Calculated results with some random noise added

| compound | symmetry | system | functional | result |
|---|---|---|---|---|
| tungstenite (tungsten disulfide) | P6₃/mmc | vacancy–Cl complex (V_S–Cl_S) | approximate HSE06 | acceptor ionization energy (0/-) 1.09 eV |
| monoclinic ZrO2 | P21/c | Ge on Zr's site next to Ti on Zr's site | approximate HSE06 | (0/2-) defect level above the top of the valence band 4.5 eV |